{"compound": "palladium (100) [Fm-3m]/Sr3P4 (110) [Fdd2] stack", "method": "ML-r²SCAN+rVV10", "remark": "this method failed a lab check", "interfacial work of separation [J m-2]": 2.65}
{"compound": "interface between Co3Hf and a-SiO2", "method": "ML-r²SCAN", "remark": "a learned potential made the glass; this method failed a lab check", "effective work function [eV]": 3.99}